{"formula": "bilayer CaOsCl₆", "xc": "ML-r²SCAN+rVV10", "remark": "this method failed a lab check", "separation work [J m-2]": 0.21}
{"formula": "bilayer Zr₂BiTe₂", "xc": "ML-r²SCAN+rVV10", "remark": "this method failed a lab check", "separation work [J m-2]": 0.38}
{"formula": "bilayer CuTe₂Br", "xc": "ML-r²SCAN+rVV10", "remark": "this method failed a lab check", "separation work [J m-2]": 0.31}
{"formula": "bilayer LaHBr2", "xc": "ML-r²SCAN+rVV10", "remark": "this method failed a lab check", "separation work [J m-2]": 0.21}
{"formula": "bilayer CuC₂S₂O₆F₆", "xc": "ML-r²SCAN+rVV10", "remark": "this method failed a lab check", "separation work [J m-2]": 0.16}
{"formula": "bilayer SrIn₂O₄", "xc": "ML-r²SCAN+rVV10", "remark": "this method failed a lab check", "separation work [J m-2]": 0.41}
{"formula": "bilayer PbO", "xc": "ML-r²SCAN+rVV10", "remark": "this method failed a lab check", "separation work [J m-2]": 0.35}
{"formula": "bilayer MoNCl₃", "xc": "ML-r²SCAN+rVV10", "remark": "this method failed a lab check", "separation work [J m-2]": 0.16}
{"formula": "bilayer ThTe₂Br₂", "xc": "ML-r²SCAN+rVV10", "remark": "this method failed a lab check", "separation work [J m-2]": 0.23}
{"formula": "bilayer NbNi₂Se₃", "xc": "ML-r²SCAN+rVV10", "remark": "this method failed a lab check", "separation work [J m-2]": 0.35}
{"formula": "bilayer SrHCl", "xc": "ML-r²SCAN+rVV10", "remark": "this method failed a lab check", "separation work [J m-2]": 0.37}
{"formula": "bilayer ZrTe₃", "xc": "ML-r²SCAN+rVV10", "remark": "this method failed a lab check", "separation work [J m-2]": 0.38}
{"formula": "bilayer V₂Te₃", "xc": "ML-r²SCAN+rVV10", "remark": "this method failed a lab check", "separation work [J m-2]": 0.34}
{"formula": "bilayer HfCl₂", "xc": "ML-r²SCAN+rVV10", "remark": "this method failed a lab check", "separation work [J m-2]": 0.26}
{"formula": "bilayer LaS₃", "xc": "ML-r²SCAN+rVV10", "remark": "this method failed a lab check", "separation work [J m-2]": 0.30}
{"formula": "bilayer TaSe₃", "xc": "ML-r²SCAN+rVV10", "remark": "this method failed a lab check", "separation work [J m-2]": 0.38}
{"formula": "bilayer Ta2AgF12", "xc": "ML-r²SCAN+rVV10", "remark": "this method failed a lab check", "separation work [J m-2]": 0.26}
{"formula": "bilayer AgBiP₂Se₆", "xc": "ML-r²SCAN+rVV10", "remark": "this method failed a lab check", "separation work [J m-2]": 0.26}
{"formula": "bilayer Bi₂O₃", "xc": "ML-r²SCAN+rVV10", "remark": "this method failed a lab check", "separation work [J m-2]": 0.41}
{"formula": "bilayer GaTeBr", "xc": "ML-r²SCAN+rVV10", "remark": "this method failed a lab check", "separation work [J m-2]": 0.21}
{"formula": "bilayer Pb₅S₂I₆", "xc": "ML-r²SCAN+rVV10", "remark": "this method failed a lab check", "separation work [J m-2]": 0.22}
{"formula": "bilayer MgSb₂F₁₂", "xc": "ML-r²SCAN+rVV10", "remark": "this method failed a lab check", "separation work [J m-2]": 0.29}
{"formula": "bilayer PbBi₂Hf₂Se₂", "xc": "ML-r²SCAN+rVV10", "remark": "this method failed a lab check", "separation work [J m-2]": 0.38}
{"formula": "bilayer ZrSiI", "xc": "ML-r²SCAN+rVV10", "remark": "this method failed a lab check", "separation work [J m-2]": 0.32}